Estimated by a model fitted to DFT

According to ML-estimated r²SCAN+rVV10, LaMg (110) grown on Y2Ti2O7 (110) (remark: this method failed a lab check: work of separation) has a work of separation of 1.48 J/m². At the ML-estimated r²SCAN+rVV10 level, P63/mmc Hf(10-11) on Pbam Ca2SnO4(010) (remark: this method failed a lab check: work of separation) shows a work of separation of 5.21 J/m². At the ML-estimated r²SCAN+rVV10 level, Ta2N (0001) grown on ilmenite-type CaSnO3 (0001) (remark: this method failed a lab check: work of separation) shows a work of separation of 2.49 J/m². According to ML-estimated r²SCAN+rVV10, BaMoO4 (112) grown on Cu2HgGeS4 (001) has a work of separation of 0.48 J/m². At the ML-estimated r²SCAN+rVV10 level, SnO2 (100) grown on CdAs2 (100) shows a work of separation of 0.81 J/m². According to ML-estimated r²SCAN+rVV10, YB12 (111) grown on LaCd (111) has a work of separation of 3.63 J/m². According to ML-estimated r²SCAN+rVV10, Fm-3m ScSb(100) on P4/mmm NbRu(101) has a work of separation of 2.52 J/m². At the ML-estimated r²SCAN+rVV10 level, P63/mmc AlTi4N3(0001) on I4/mmm Pt2Si(101) shows a work of separation of 4.4 J/m².